GaN covered by amorphous Lu0.7Ti0.3O1.65 / ML-r2SCAN with hybrid band edges (remark: a learned potential made the glass; this method failed a lab check) / electron barrier: 1.30 eV
GaN covered by amorphous Al2Mg2O5 / ML-r2SCAN with hybrid band edges (remark: a learned potential made the glass; this method failed a lab check) / electron barrier: 1.80 eV
1L-MoS2 covered by amorphous B0.7Al0.3O1.5 / ML-r2SCAN with hybrid band edges (remark: a learned potential made the glass; this method failed a lab check) / electron barrier: 3.16 eV
1L-MoS2 covered by amorphous Zr0.9Sc0.1O1.95 / ML-r2SCAN with hybrid band edges (remark: a learned potential made the glass; this method failed a lab check) / electron barrier: 1.94 eV
amorphous Ga1O1.29N0.14 on Ge / ML-r2SCAN with hybrid band edges (remark: a learned potential made the glass; this method failed a lab check) / electron barrier: 0.25 eV
Si covered by amorphous Si0.7Zr0.3O2 / ML-r2SCAN with hybrid band edges (remark: a learned potential made the glass; this method failed a lab check) / electron barrier: 2.29 eV
GaN covered by amorphous Ba2Sc2O5 / ML-r2SCAN with hybrid band edges (remark: a learned potential made the glass; this method failed a lab check) / electron barrier: 1.55 eV
4H-SiC covered by amorphous Ge0.7Hf0.3O1.71N0.19 / ML-r2SCAN with hybrid band edges (remark: a learned potential made the glass; this method failed a lab check) / electron barrier: 0.22 eV
GaN covered by amorphous Zr0.7Er0.3O1.85 / ML-r2SCAN with hybrid band edges (remark: a learned potential made the glass; this method failed a lab check; 4f levels left out) / electron barrier: 1.41 eV
4H-SiC covered by amorphous Pr0.9Hf0.1O1.55 / ML-r2SCAN with hybrid band edges (remark: a learned potential made the glass; this method failed a lab check; 4f levels left out) / electron barrier: -0.08 eV
amorphous Si0.8Sn0.2O2 on monolayer MoS2 / ML-r2SCAN with hybrid band edges (remark: a learned potential made the glass; this method failed a lab check) / electron barrier: 1.38 eV
amorphous Ho0.7Si0.3O1.41N0.16 on Ga2AsSb / ML-r2SCAN with hybrid band edges (remark: a learned potential made the glass; this method failed a lab check; 4f levels left out) / electron barrier: 2.69 eV
GaN covered by amorphous Mg0.7Ti0.3O1.3 / ML-r2SCAN with hybrid band edges (remark: a learned potential made the glass; this method failed a lab check) / electron barrier: 1.23 eV
GaN covered by amorphous InNbO4 / ML-r2SCAN with hybrid band edges (remark: a learned potential made the glass; this method failed a lab check) / electron barrier: 0.29 eV
amorphous Nd2Zn2O5 on InGaAs2 / ML-r2SCAN with hybrid band edges (remark: a learned potential made the glass; this method failed a lab check; 4f levels left out) / electron barrier: 1.67 eV
Ge covered by amorphous Bi0.7B0.3O1.5 / ML-r2SCAN with hybrid band edges (remark: a learned potential made the glass; this method failed a lab check) / electron barrier: 1.30 eV
GaN covered by amorphous Sr0.6Zr0.4O1.4 / ML-r2SCAN with hybrid band edges (remark: a learned potential made the glass; this method failed a lab check) / electron barrier: 1.67 eV
SiGe3 covered by amorphous B0.9Zn0.1O1.45 / ML-r2SCAN with hybrid band edges (remark: a learned potential made the glass; this method failed a lab check) / electron barrier: 3.91 eV
1L-MoSe2 covered by amorphous AlTaO4 / ML-r2SCAN with hybrid band edges (remark: a learned potential made the glass; this method failed a lab check) / electron barrier: 1.14 eV
Si covered by amorphous Pr0.7B0.3O1.5 / ML-r2SCAN with hybrid band edges (remark: a learned potential made the glass; this method failed a lab check; 4f levels left out) / electron barrier: 2.14 eV
GaSb covered by amorphous Sn0.8Si0.2O2 / ML-r2SCAN with hybrid band edges (remark: a learned potential made the glass; this method failed a lab check) / electron barrier: -0.48 eV
1L-MoS2 covered by amorphous Al0.9Ti0.1O1.55 / ML-r2SCAN with hybrid band edges (remark: a learned potential made the glass; this method failed a lab check) / electron barrier: 1.90 eV
amorphous Ge0.8Hf0.2O2 on InAs / ML-r2SCAN with hybrid band edges (remark: a learned potential made the glass; this method failed a lab check) / electron barrier: 2.50 eV
InAlAs2 covered by amorphous Nd0.6Ga0.4O0.91N0.39 / ML-r2SCAN with hybrid band edges (remark: a learned potential made the glass; this method failed a lab check; 4f levels left out) / electron barrier: 1.03 eV